These calculated values have been blurred a little, so none is exact

wurtzite GaN, pair made of C incorporated on the Ga sublattice and Sn incorporated on the Ga sublattice (C_Ga–Sn_Ga) by approximate HSE06 → binding energy (positive if they attract) (Fermi level at the conduction band's bottom) 1.42 eV
HfO2 in Pca21, C on O's site next to Ta on Hf's site by approximate HSE06 → binding energy (positive if they attract) (C_O(+2) + Ta_Hf(+1) → C_O–Ta_Hf(+3)) 0.56 eV
α-Al2O3 in R-3c, Ga on Al's site next to Mg on Al's site by approximate HSE06 → binding energy (positive if they attract) (Ga_Al(0) + Mg_Al(-1) → Ga_Al–Mg_Al(-1)) -0.19 eV